Within ML-r2SCAN meta-GGA, Ga2MgSi2Ge3O14 (space group R3, No. 146) is found to have a shear modulus μ of 73 GPa.